Estimates, from a fitted model

# ML-estimated volume per atom [Å³/atom]; ML-estimated thermal conductivity [W m⁻¹ K⁻¹]
K₂LiAlAs₂: 24.7 1.7
Na3Bi5SeO8: 17.90 1.0
Nb₀.₂O₅Ta₁.₈ (space group C2/c): 12.44 2.8
HfPtMg: 18.76 17
LiYCo: 20.4 9
Cs₂F₁₂Mg₃Zr (space group P2₁/m): 15.09 1.6
BaSrCdF₆: 15.92 1.3
Gd₃Cu₄Si₄: 17.08 21
Bi₁₁Rh₄: 26.4 6.1
KScB2O5: 12.28 3.8
Mn₀.₈₃Zn₀.₁₇Ga₂Se₄ (space group I4̄): 24.7 2.5
NH6PTe2OF3: 13.82 1.0
NaGeIr (space group Imm2): 18.37 9
Fe₀.₂₅Mg₀.₇₅F₂: 11.23 4.1
SnH₁₀I₄O₅: 16.54 1.2
BaFe₈O₆F₄: 11.97 2.8
Al₅F₆: 12.82 3.8
GaOF: 10.78 13
SrAgN: 19.67 2.7
TmP: 21.8 10
K₂Sr₅H₈Cl₈O₆: 17.25 1.2
CsScH2C2SO9: 13.37 1.7
Rb₄BaYAgSe₅: 33.3 0.51
LaSbRu: 23.8 5.0
LiErP₂S₆: 20.9 1.2
ZnSnAs₂H₂F₁₈: 12.92 1.5
RbSnH3: 21.1 2.0
PrSn₃Pd: 24.1 16
RbGaBiP2HO9: 13.20 1.2
Cs₂NiCo(CN)₆: 17.43 2.0
Li₂MgCuC₆N₆ (space group Fm3̄m): 14.55 2.6
LiTa₂H₇P₂O₆ (space group C2/c): 11.09 1.6